Machine-learning estimates, not calculations

* rhombohedral Ni₃S₂(101̄1)/cubic Si(100) junction: ML-predicted r²SCAN+rVV10 (remark: this method failed a lab check: work of separation) work of separation 2.3 J/m²
* P6/mmm HfB2(10-11) on Ccce AuSn4(001): ML-predicted r²SCAN+rVV10 work of separation 1.7 J/m²
* tetragonal TaMoN(001)/tetragonal BaHI(001) junction: ML-predicted r²SCAN+rVV10 (remark: this method failed a lab check: work of separation) work of separation 0.4 J/m²
* tetragonal FePt(101)/cubic Si(100) junction: ML-predicted r²SCAN+rVV10 (remark: this method failed a lab check: work of separation) work of separation 3.1 J/m²
* B2 PrMg(111)/MAX-phase Ti₂GaN(0001) junction: ML-predicted r²SCAN+rVV10 work of separation 2.6 J/m²
* Pm-3m ZrRu(100) on P63/mmc Ti(10-10): ML-predicted r²SCAN+rVV10 work of separation 5.7 J/m²
* orthorhombic Au₂O₃(110)/cubic ZnS(110) junction: ML-predicted r²SCAN+rVV10 work of separation 1.8 J/m²
* cubic GaN(111)A/rhombohedral B₆As(0001) junction: ML-predicted r²SCAN+rVV10 work of separation 3.5 J/m²
* tetragonal Ti₄O₅(001)/trigonal SiO₂(101̄1) junction: ML-predicted r²SCAN+rVV10 (remark: this method failed a lab check: work of separation) work of separation 2.5 J/m²
* P4/nmm LaSF(001) on Pbca PdSe2(001): ML-predicted r²SCAN+rVV10 work of separation 0.6 J/m²
* hexagonal Ti₂AlC(0001)/tetragonal RbAlF₄(100) junction: ML-predicted r²SCAN+rVV10 (remark: this method failed a lab check: work of separation) work of separation 1 J/m²
* hexagonal TaB₂(101̄1)/hexagonal NiAs(101̄0) junction: ML-predicted r²SCAN+rVV10 work of separation 1.8 J/m²
* D022 NbGa₃(001)/pyrite-type CuS₂(100) junction: ML-predicted r²SCAN+rVV10 work of separation 1.6 J/m²
* δ-Ni₂Si(001)/chalcopyrite MgGeAs₂(001) junction: ML-predicted r²SCAN+rVV10 (remark: this method failed a lab check: work of separation) work of separation 2.1 J/m²
* tetragonal NbPd₃(112)/wurtzite-derived Zn₂PN₃(100) junction: ML-predicted r²SCAN+rVV10 (remark: this method failed a lab check: work of separation) work of separation 2.3 J/m²
* orthorhombic HfSi(210)/hexagonal YGa₂(101̄1) junction: ML-predicted r²SCAN+rVV10 work of separation 2.1 J/m²